Estimates for ideal, clean interfaces

According to surrogate r2SCAN+rVV10, V3Sn (100) covered by Nb5Si3 (100) has a W_sep of 4.06 J m⁻².